ML-HSE06 gives monoclinic Zn₃In₈Bi₄Pd₁₅ in No. 12 an estimated electronic band gap of 0.00 eV. ML-HSE06 predicts that CsP3O8 in P-3 has an estimated electronic band gap of 7.18 eV. ML-HSE06 gives tetragonal Sr₂HCl₂F in No. 115 an estimated electronic band gap of 5.68 eV. ML-HSE06 gives rhombohedral LiTlInSbO₆ in No. 146 an estimated electronic band gap of 2.47 eV. ML-HSE06 gives Zr7TiO8Se8 in R3 an estimated electronic band gap of 1.85 eV. ML-HSEsol gives cubic Sc₁₆Ge₇BS₃₂ in No. 215 an estimated electronic band gap of 0.00 eV. ML-HSE06 predicts that tetragonal TaNb₂V₁₂S₂₄ in No. 99 has an estimated electronic band gap of 0.49 eV. ML-HSE06 predicts that LiNp2GaCu3Ge8F8 in P1 has an estimated electronic band gap of 0.12 eV.